Surrogate-model predictions for known or invented materials (not first-principles results)

| Formula | Theory | Remark | Work of separation [J m⁻²] |
|---|---|---|---|
| Fd3̄m Ag₂MoO₄(110)/Fm3̄m LiCl(100) interface | ML-r2SCAN+rVV10 | this method failed a lab check | 0.47 |
| P6₃/mmc Cr₂AlC(0001)/Fm3̄m YSe(100) interface, fit 2 | ML-r2SCAN+rVV10 | this method failed a lab check | 2.29 |
| Im-3m Nb(110) on C2/c CaAl4O7(100) | ML-r2SCAN+rVV10 | this method failed a lab check | 1.20 |
| Pm3̄m ScRh₃(110)/P4̄m2 AlGaAs₂(112) [zincblende (110)] interface | ML-r2SCAN+rVV10 | this method failed a lab check | 3.29 |
| R-3m Bi(01-12) on Fd-3m ZnGa2O4(100) | ML-r2SCAN+rVV10 | this method failed a lab check | 0.81 |
| Fm3̄m AgBr(100)/Pm3̄m NiAl(110) interface | ML-r2SCAN+rVV10 | this method failed a lab check | 1.04 |
| Immm CsS(011)/Fd3̄m Si(111) interface | ML-r2SCAN+rVV10 | this method failed a lab check | 0.78 |
| Fm-3m LaSb(100) on F-43m InSb(100), fit 2 | ML-r2SCAN+rVV10 | this method failed a lab check | 0.96 |